# Predictions of a model fitted to DFT for possibly hypothetical materials (not calculations)

the mercury tin bromide HgSn4Br8 in C2/m, no. 12 was studied in ML-r2SCAN+rVV10, where its stiffness coefficient c12 equals 11 GPa. Within ML-DFT-r2SCAN, CaMg3ZrAl6O15 in Imma, no. 74 is found to have a stiffness coefficient c12 of 99 GPa.